Task: estimate the ML-r²SCAN+rVV10 result for amorphous Ta45Ti37Sb18 oxide (remark: a learned potential made the glass).
Answer: Young's modulus E 97 GPa

Q: What does ML-r²SCAN and r²SCAN+rVV10 give for NaNbOCl4 (C2, No. 5)?
A: The high-frequency relative permittivity is 3.49.

Task: estimate the ML-r2SCAN result for Sb2ZnGeFe2 (F-43m).
Answer: modulus of elasticity in shear 23.6 GPa

Q: What does ML-r2SCAN give for VRh5Pt6 (P4/nmm, No. 129)?
A: The modulus of elasticity in shear is 123 GPa.

Q: What does ML-r²SCAN+rVV10 give for FeCo(110) on monoclinic HfO2(111) (remark: this method failed a lab check)?
A: The W_sep is 1.58 J m-2.

Q: What does ML-r²SCAN+U on a learned potential's paths give for O diffusing interstitially in Cr9(PO4)8 (Pnnm, No. 58) (path: the easiest)?
A: The diffusion barrier is 1.04 eV.

Q: What does ML-r²SCAN+rVV10 with HSE06 band edges give for Mn2Au(001) on an InGaZnO4(11-20) substrate (remark: this method failed a lab check)?
A: The n-SBH is -0.03 eV.

Task: estimate the ML-r²SCAN+rVV10 result for non-crystalline Se0.54Sb0.24Ge0.22 (remark: a learned potential made the glass).
Answer: density ρ 4.96 g/cm^3

Task: estimate the ML-r2SCAN result for LiAgCdGeS4 (I-4, No. 82).
Answer: modulus of elasticity in shear 17.2 GPa

Q: What does ML-RPBE give for Th3TiSe3 (100) (I4_132, No. 214)?
A: The ΔE_O (RPBE) is -2.61 eV.

Task: estimate the ML-r2SCAN result for Ni2AlGeC (111) (P2_1/m, No. 11).
Answer: WF 4.68 eV

Task: estimate the ML-r²SCAN with HSE06 band edges result for a Zr2Ni/ZnS(110) Schottky junction (remark: this method failed a lab check).
Answer: n-SBH 0.98 eV

Task: estimate the ML model of a dielectric-dependent hybrid+SOC result for the junction between β-Ga1.75In0.25O3 and β-AlGa0.5In0.5O3, (001) orientation, at the in-plane lattice constant of β-Al0.75Ga1.25O3 (remark: this method failed a lab check).
Answer: conduction band discontinuity ΔEc (positive if higher in the second layer) 0.26 eV

Task: estimate the ML-r2SCAN result for Y3NiTe (C2/m, No. 12).
Answer: modulus of elasticity in shear 29.3 GPa

Task: estimate the ML-HSE06 result for Gd2HfAlV3O11 (P4mm, No. 99).
Answer: high-frequency relative permittivity 4.68

Q: What does ML-r2SCAN give for a CuGa2/ZnS(001) Schottky junction?
A: The interfacial energy γ is 0.63 J m-2.

Q: What does ML-r²SCAN+rVV10 give for Rb2ZrBr4F2 (C2/m, No. 12)?
A: The incompressibility is 16.4 GPa.

Task: estimate the ML-HSE06 result for Ba6PbNb4O18 (0001) (R-3m, No. 166) (from the bulk band edges).
Answer: VBM depth below vacuum 5.88 eV

Task: estimate the ML model of a dielectric-dependent hybrid+SOC result for the junction between β-Ga2O3 and β-Al1.25In0.5Ga0.25O3, (−201) orientation, at the in-plane lattice constant of β-Al0.75Ga1.25O3 (remark: this method failed a lab check).
Answer: valence band discontinuity ΔEv (positive if higher in the first layer) -0.16 eV

Task: estimate the ML-r²SCAN+rVV10 result for Fm-3m TiN(100) on F-43m GaP(100), fit 2 (remark: this method failed a lab check).
Answer: W_sep 1.17 J m-2

Task: estimate the ML-r²SCAN+rVV10 result for Na2PtO2(001) on NbB2(11-20), coincidence cell 4 (remark: this method failed a lab check).
Answer: W_sep 1.59 J m-2

Task: estimate the ML-r2SCAN result for Co/P site exchange in Fe15CoP64 (C2, No. 5) (charge: 0).
Answer: antisite pair formation energy (nearby sites) 2.96 eV

Q: What does ML-r2SCAN give for HgRh2Se6 (P1, No. 1)?
A: The incompressibility is 63 GPa.

Task: estimate the ML-r²SCANh result for TlTaH6 (P2/c).
Answer: estimated energy band gap 2.92 eV